formula, space group, method, direct absorption at 589 nm [per μm]
Na₂Ca₃Cl₈, R3̄m, ML-r2SCAN shifted to the HSE06 gap, 0.0
Na₆CoO₄, P6₃mc, ML-r2SCAN shifted to the HSE06 gap, 0.0